* amorphous GaInTeSe (atomic ratio Ga:In:Te:Se = 60:10:22:8): ML-r²SCAN+rVV10 (remark: a learned potential made the glass) modulus of elasticity in tension 51.3 GPa
* amorphous Fe81Ta11Lu8: ML-r2SCAN meta-GGA (remark: a learned potential made the glass; the modulus is about 15% above a fully relaxed glass's) modulus of elasticity in tension 128 GPa